ML-r2SCAN+rVV10 gives bismuth (0001) on yttrium phosphate (100) (zircon type) (remark: this method failed a lab check) an interfacial work of separation of 0.3 J/m2.

ML-r2SCAN predicts that LaVO4 (space group Pmm2) has an electronic part of the relative permittivity at the r²SCAN level of 4.2.

ML-r2SCAN predicts that Rh3In (space group I4/mmm) has an estimated band-gap energy of 0.0 eV.

ML-HSE06 on a learned potential's paths predicts that migration of the O vacancy in C15H13NO7S (space group P-1) (ion charge: -2, path: the easiest) has an activation barrier for hopping of 0.9 eV.

ML-r2SCAN predicts that ordered In0.5Ga1.5O3 (space group Pna21) (evaluated at temperature T = 300 K) has a k_L (no isotope scattering) of 2.2 W/m-K.

ML-r2SCAN+U gives Sc4Ir2O9 (space group P63/mmc) (remark: without LO-TO splitting) a highest optical phonon frequency at Γ of 738 cm⁻¹.

ML-r2SCAN+rVV10 gives Y3Lu3Pb2O2 (space group Pm-3m) a K_0 of 90 GPa.

an ML model of the study of adsorption in HSE06+D4 (starting from r2SCAN's structures) gives Cr2B2Se3S3(31-1) surface (space group Cm) a HSE06-D4 adsorption energy of CO of -1.0 eV.